Learned estimates of DFT results for known or invented materials (not first-principles results):

Task: estimate the ML-r²SCAN result for Na1 O3 V1 in C2/c, no. 15.
Answer: electron effective mass m* 10.6 m_0